Estimates, from a fitted model

Columns: ML-estimated room-temperature thermal conductivity [W/(m K)]; ML-estimated heat of formation [eV/atom]; ML-estimated Debye temperature Θ_D [K]
I2 O7: 5.6 -0.14 275
K1 O8 Tb1 W2: 2.85 -2.7 317
Fe1 Se4 W2: 3.15 -0.45 215
Bi1 K1 Se1: 6.3 -0.75 151
Ca2 Cd4 Cu3 Na3 P7: 1.80 -0.55 285
Hg10Cl6O7: 1.08 -0.61 136
Ge1 In2 O6: 9.1 -1.8 416
Tl₀.₉₄Cs₀.₀₆BiSe₂: 0.68 -0.38 161
Ga₀.₀₁AgFe₀.₉₉O₂: 4.95 -1.2 339
Bi1 K1 Te2: 0.78 -0.61 166
Cs1 I5 Zn2 (space group I4/mcm): 0.494 -1.0 110
Zr₀.₆Er₀.₄Pd₂In: 13.1 -0.79 240
Na9 S13 Sc3 Sn2: 1.39 -1.5 313
Lu3Ga5S12: 2.13 -1.4 286
Ga1 Sb3 Si1: 3.06 -0.09 227
Al1 Ba3 F1 Se4: 0.84 -2.3 214
CaSnPAs: 2.36 -0.64 247
Ni1 S5 Ti2 (space group Cmcm): 2.54 -1.2 377
P0.3Ge0.7: 5.6 -0.05 337
Cu3NbS1.89Se2.11 (space group P-43m): 3.00 -0.64 264
Zr₀.₅₆Y₀.₄₄O₁.₉₂₆: 2.40 -3.8 585
RbNa0.95Li0.05O: 1.26 -1.3 257
Zn₀.₈₈Be₀.₁₂Se: 4.91 -0.9 283
Cs3 F7 Sn1: 0.80 -3.0 186
Ca2MnSnH15O15: 1.63 -1.4 398
GeZr0.75Tb0.25: 12.5 -0.9 380
O6 Rh2 W1: 9.2 -1.5 451
Gd1 Na1 O12 Si2 W2: 2.49 -2.8 414
Ba2 Cl5 Rb1: 0.93 -2.8 197
F3 Fe2 (space group Ia3̄): 3.05 -2.2 391
LaAgSe2: 0.92 -1.5 215
Be1 Cl6 S2: 1.79 -0.74 171